These calculated values have been blurred a little, so none is exact.

The approximate r2SCAN value of the segregation energy relative to bulk germanium for beryllium replacing germanium or silicon at the interface of Si0.5Ge0.5 grown on (001)-oriented germanium (0.78×10¹⁴ per cm²) (remark: the alloy is an ordered stand-in) is 0.1 eV.
Within approximate HSE06, the segregation energy relative to bulk germanium for the Ge/Si(111) heterojunction with H incorporated interstitially at the interface (1.95×10¹⁴ per cm²) comes to -0.01 eV.
Density functional theory with approximate r2SCAN puts the bulk-to-interface segregation energy ΔE_seg (In0.25Ga0.75N bulk reference) for the In0.25Ga0.75N/GaN(0001) heterojunction with an interfacial Bi_N defect (2.85×10¹⁴ per cm²) at about -0.05 eV.
At the approximate HSE06 level, the segregation energy relative to bulk germanium for the GaAs/Ge(001) heterojunction with Si replacing an interfacial Ge atom (1.55×10¹⁴ per cm²) is -0.1 eV.
System: Sn in place of Al or Ga at the interface of Al0.25Ga0.75N on GaN(0001) (0.95×10¹⁴ per cm²); functional: approximate r2SCAN; bulk-to-interface segregation energy ΔE_seg (GaN bulk reference): about 0.07 eV.
The short answer is that the approximate r2SCAN bulk-to-interface segregation energy ΔE_seg (InP bulk reference) for the fluorine interstitial at the interface between In0.5Ga0.5As and the InP(001) substrate (0.72×10¹⁴ per cm²) is about -0.17 eV.
The approximate HSE06 number for the bulk-to-interface segregation energy ΔE_seg (Al0.25Ga0.75N bulk reference) of Ge in place of Al or Ga at the interface of Al0.25Ga0.75N on GaN(0001) (2.85×10¹⁴ per cm²) is about 0.0 eV.
Evaluating the bulk-to-interface segregation energy ΔE_seg (In0.5Ga0.5P bulk reference) for Fe substituting for Al, Ga or In at the In0.5Al0.5P/In0.5Ga0.5P(001) interface (1.55×10¹⁴ per cm²) with approximate r2SCAN gives about -0.01 eV.
Result for Te in place of As at the interface of In0.5Al0.5As on In0.5Ga0.5As(001) (1.44×10¹⁴ per cm²), approximate HSE06 level, bulk-to-interface segregation energy ΔE_seg (In0.5Al0.5As bulk reference): -0.16 eV.
This section concerns interfacial Sn occupying Al or Ga lattice sites in the Al0.5Ga0.5As/GaAs(001) heterostructure (1.56×10¹⁴ per cm²), whose bulk-to-interface segregation energy ΔE_seg (GaAs bulk reference) in approximate HSE06 is -0.06 eV.
In the case of N replacing Ge or Si at the interface between Ge and the Si(001) substrate (1.69×10¹⁴ per cm²) (remark: another sort of site lies lower), the segregation energy relative to bulk silicon from approximate HSE06 is about -0.07 eV.
When the GaP/Si(001) heterojunction with Ge replacing an interfacial Si atom (1.69×10¹⁴ per cm²) is treated with approximate r2SCAN, the segregation energy relative to bulk silicon is about -0.1 eV.
The predicted bulk-to-interface segregation energy ΔE_seg (In0.5Al0.5As bulk reference) for Mg in place of Al, Ga or In at the interface of In0.5Al0.5As on In0.5Ga0.5As(001) (1.44×10¹⁴ per cm²), using approximate r2SCAN, is about -0.01 eV.
For the bulk-to-interface segregation energy ΔE_seg (Si0.75Ge0.25 bulk reference) of tin occupying Ge or Si lattice sites at the interface of Si0.75Ge0.25 on (110)-oriented silicon (1.19×10¹⁴ per cm²) (remark: the alloy is an ordered stand-in), approximate r2SCAN yields about 0.0 eV.
The predicted bulk-to-interface segregation energy ΔE_seg (Si0.25Ge0.75 bulk reference) for substitutional Zn on Ge or Si sites at the Ge/Si0.25Ge0.75(001) interface (0.79×10¹⁴ per cm²) (remark: the alloy is an ordered stand-in), using approximate r2SCAN, is -0.14 eV.
For a system consisting of the fluorine interstitial at the interface between In0.25Ga0.75As and the GaAs(001) substrate (0.78×10¹⁴ per cm²), the approximate r2SCAN bulk-to-interface segregation energy ΔE_seg (In0.25Ga0.75As bulk reference) is about 0.0 eV.
